Estimated by a model fitted to DFT

When Sn on interstitial sites with charge +4 in bixbyite Sc2O3 is calculated with ML-r2SCAN, the activation energy for migration is 2.15 eV.

When N migration by the vacancy mechanism in GeO2 [P3121] (α-quartz, on O's site, paired with a vacancy of O, charge +3) is calculated with surrogate r2SCAN, the rate-limiting migration barrier is 2.51 eV.

We ran estimated r2SCAN on the 0 state of diffusing Zr interstitials in Si [Fd-3m] (diamond-cubic) and found that its kinetic barrier to long-range diffusion is 2.28 eV.

When migration of interstitial S in MgO [Fm-3m] (rock-salt, charge -2) is calculated with ML-r2SCAN, the kinetic barrier to long-range diffusion is 1.88 eV.

We ran estimated r2SCAN on Ti interstitial with charge +4 in BeO (wurtzite) and found that its kinetic barrier to long-range diffusion is 2.58 eV.

When As_Hf with a neighbouring V_Hf in the -3 charge state in HfO2 (monoclinic) is calculated with surrogate r2SCAN, the activation energy for migration is 3.54 eV.

We ran ML-predicted HSE06 on the +1 state of mobile interstitial Li in WS2 (bulk 2H) and found that its migration barrier is 0.58 eV.

When Zn_int, q = +1 in SiC [P63mc] (4H) is calculated with ML-estimated HSE06, the migration barrier is 1.16 eV.

When interstitially diffusing Si in charge state 0 in Ge (diamond-cubic) is calculated with ML-r2SCAN, the long-range migration barrier is 0.63 eV.

When Ni in interstitial configuration with charge +2 in SrTiO3 [I4/mcm] (tetragonal) is calculated with estimated r2SCAN, the migration barrier is 1.97 eV.

We ran ML-estimated r2SCAN on O-site Cl with an adjacent O vacancy carrying total charge -1 in ZrSiO4 [I41/amd] (zircon-type) and found that its activation energy for migration is 4.25 eV.

When mobile interstitial Co, q = +2 in monoclinic ZrO2 is calculated with surrogate r2SCAN, the long-range migration barrier is 3.08 eV.

When the Zn_Pt-V_Pt pair in Pt [Fm-3m] (fcc) is calculated with ML-predicted r2SCAN, the activation energy for migration is 1.31 eV.

When diffusing Fe interstitials, q = 0 in HfZrO4 (ordered ferroelectric) is calculated with ML-r2SCAN, the migration barrier is 1.49 eV.

We ran ML-r2SCAN on Br_i in the -1 charge state in GaSb (zinc-blende) and found that its hopping barrier for long-range diffusion is 0.98 eV.

We ran ML-estimated r2SCAN on diffusing C interstitials in charge state +2 in Si3N4 [P63/m] (β-phase) and found that its migration energy is 0.97 eV.

We ran surrogate r2SCAN on Ta-site As with an adjacent Ta vacancy in WC-type TaN and found that its migration enthalpy is 3.25 eV.

When the +2 state of Zr on interstitial sites in GaP [F-43m] (zinc-blende) is calculated with estimated HSE06, the energy barrier for diffusion (excluding formation) is 1.78 eV.

When the 0 state of Te(O) diffusing via V(O) in Al2O3 (corundum) is calculated with estimated HSE06, the migration barrier is 5.07 eV.

When interstitial Ti [0] in ZnSe (zinc-blende) is calculated with ML-HSE06, the migration barrier is 1.15 eV.

We ran ML-estimated HSE06 on vacancy-mediated Ta diffusion in GaAs [F-43m] (zinc-blende, on Ga's site, paired with a vacancy of Ga, charge -1) and found that its migration barrier is 2.03 eV.

We ran estimated r2SCAN on mobile interstitial H in the -1 charge state in TiO2 [P42/mnm] (rutile) and found that its migration barrier is 0.69 eV.

When vacancy-mediated Sn diffusion in CdTe [F-43m] (zinc-blende, on Cd's site, paired with a vacancy of Cd, charge 0) is calculated with surrogate r2SCAN, the long-range migration barrier is 1.45 eV.

When interstitial Sb diffusion in MoS2 [P63/mmc] (bulk 2H, charge +1) is calculated with estimated r2SCAN, the rate-limiting migration barrier is 0.84 eV.

When substitutional Sr on the In sublattice diffusing with a In vacancy with charge -4 in bixbyite In2O3 is calculated with estimated r2SCAN, the migration energy is 2.26 eV.

We ran surrogate r2SCAN on La on the Au site paired with a Au vacancy in Au (fcc) and found that its rate-limiting migration barrier is 1.67 eV.

We ran estimated r2SCAN on the W interstitial carrying total charge +1 in ZnS [F-43m] (zinc-blende) and found that its diffusion barrier is 1.02 eV.

We ran estimated HSE06 on the interstitial Ta atom with charge +2 in cuprite Cu2O and found that its kinetic barrier to long-range diffusion is 0.76 eV.

We ran surrogate HSE06 on Al_i [0] in Si2N2O (orthorhombic) and found that its long-range migration barrier is 0.85 eV.

We ran surrogate HSE06 on interstitially diffusing Sr [+2] in InP (zinc-blende) and found that its rate-limiting migration barrier is 1.37 eV.

We ran ML-estimated HSE06 on interstitial Ta diffusion in SnO2 [P42/mnm] (rutile, charge +4) and found that its migration energy is 1.36 eV.

When mobile interstitial Bi in charge state +1 in zinc-blende BAs is calculated with ML-r2SCAN, the migration enthalpy is 1.75 eV.